Crystal  Space group  Method  Figure of merit ρλ along the optimal transport axis [×10⁻¹⁶ Ω m²]
monoclinic Ba$_{3}$PaZr$_{2}$N$_{6}$  C2/m, monoclinic  ML-r2SCAN  27